Surrogate-model predictions for possibly hypothetical materials (not first-principles results):

Task: estimate the ML-r2SCAN+U result for MgMoF6 (space group R-3).
Answer: zero point energy 54 meV/atom

Q: What does ML-r2SCAN+rVV10 give for CeAgSe₂ (space group Imma)?
A: The zero point energy is 20 meV/atom.

Task: estimate the ML-r²SCAN result for Fr3Mo2O6F3 (space group P63/mmc).
Answer: zero point energy 54 meV/atom

Task: estimate the ML-r2SCAN+rVV10 result for BaSb₃ (space group C2/m).
Answer: zero point energy 18 meV/atom

Task: estimate the ML-r²SCAN result for MgSc8Ti4Zn3O24 (space group P-1).
Answer: zero point energy 69 meV/atom

Q: What does ML-r²SCAN give for GdCuS₂ (space group P2₁/c)?
A: The zero point energy is 33 meV/atom.

Task: estimate the ML-r2SCAN+rVV10 result for Rb₂SiS₃ (space group C2/m).
Answer: zero point energy 38 meV/atom

Task: estimate the ML-r²SCAN result for HgPt₃₅S₃₆ (space group P6₁22).
Answer: zero point energy 43 meV/atom